Estimated by a model fitted to DFT

According to surrogate r2SCAN+rVV10, a film of BPO4(100) on NaI(110) has a work of separation (WoS) of 0.42 J/m2.
According to surrogate r2SCAN+rVV10, a film of Ni2Si(101) on Nb(110) has a work of separation (WoS) of 4.55 J/m2.
At the surrogate r2SCAN+rVV10 level, a film of CoSn(10-10) on TaSi2(10-11) shows a work of separation (WoS) of 3.1 J/m2.
At the surrogate r2SCAN+rVV10 level, a film of Nb3S4(10-10) on Al(111) shows a work of separation (WoS) of 1.58 J/m2.
At the surrogate r2SCAN+rVV10 level, a film of RuSb2(010) on Ca2V2O7(101) shows a work of separation (WoS) of 0.58 J/m2.
According to surrogate r2SCAN+rVV10, I-42d MgGeP2(001) on P63/mmc CuScO2(11-20) has a work of separation (WoS) of 1.47 J/m2.
According to surrogate r2SCAN+rVV10, a film of CaZn2P2(0001) on Ag2BaGeS4(110) has a work of separation (WoS) of 0.81 J/m2.
At the surrogate r2SCAN+rVV10 level, a film of Ru2B3(10-12) on CuInO2(01-12) (remark: this method failed a lab check: work of separation) shows a work of separation (WoS) of 1.77 J/m2.